Rough figures, taken from calculations and perturbed at random.

The predicted free energy of segregation to grain boundaries for Ga in Ag at 900 K, using approximate r2SCAN, is about -0.2 eV.
If you need the migration barrier (in all three dimensions) for vacancy-assisted diffusion of substitutional manganese on aluminum sites in fcc aluminium, approximate r2SCAN gives about 1.4 eV.
Evaluating the electron barrier from the first layer into the second for Zn0.5Mg0.5S0.375Se0.625/ZnSe on ZnSe(110) with approximate HSE06 with spin–orbit coupling gives about -0.10 eV.
The predicted valence band offset (Ge less Si) for the Ge/Si(110) interface, using approximate HSE06, is 0.69 eV.
Approximate r2SCAN activation energy of diffusion for vacancy-assisted diffusion of substitutional aluminum on molybdenum sites in bcc molybdenum: 4.5 eV.
Applied to the Σ3(112) GB of W with H_i at site 1 and P_W at the loose site (3× cell), approximate r2SCAN gives the segregation energy per defect as -0.53 eV.
Method: approximate HSE06; property: segregation energy (from the interior of Al0.25Ga0.75As); structure: In in place of Al or Ga at the interface of Al0.25Ga0.75As on GaAs(001) (1.56×10¹⁴ per cm²); value: 0.00 eV.
System: Ni_i diffusion in rock salt magnesia (doubly positive, unpaired electrons: 2); functional: approximate HSE06; migration barrier (in all three dimensions): about 0.14 eV.
The entry for Hf migration by the interstitial mechanism in La2O3 (P-3m1, hexagonal, charge +4) records the approximate r2SCAN upper bound on the migration barrier (in all three dimensions) as 2.76 eV.
The value we adopt for the approximate r2SCAN+rVV10 with HSE06 band edges electron barrier from the lower sheet into the upper of WSe2/MoSSe bilayer is 0.03 eV.
The table lists the approximate r2SCAN+rVV10 with HSE06 band edges electron barrier for Fm-3m PtSn2(111) on I4/mmm K2HgO2(001) (remark: this method failed a lab check: a barrier's change between two metals on one substrate) as 0.61 eV.
Checked the approximate r2SCAN energy relative to the main interface site (in place of As, in the third atomic layer of GaAs) for selenium sitting on arsenic or phosphorus sites where the In0.5Ga0.5P layer meets the underlying GaAs(001) (1.56×10¹⁴ per cm²) and got about 0.2 eV.
Method: approximate HSE06 (VASP, unrelaxed, k points: 2); property: segregation energy from the bulk; structure: the Ga_Ge substitutional defect with 3 Ti, 2 Ge and 1 Si nearest neighbors at site 4 in plane 1 of Si0.5Ge0.5/a-Ti0.50(Si,Ge)0.50 interface sample 9; value: about -0.49 eV.
For the shift of the electron barrier of As for Si in plane 2 (site 1, with 1 Ti and 4 Si as neighbours) at a contact of amorphous Ti0.50Si0.50 on Si, sample 11, approximate HSE06 with spin–orbit coupling yields -0.3 eV.
For Lu on Hf's site next to interstitial Li in monoclinic HfO2 (P21/c), approximate HSE06 gives the binding energy (positive if they attract) (between neutral defects) as 5.08 eV.
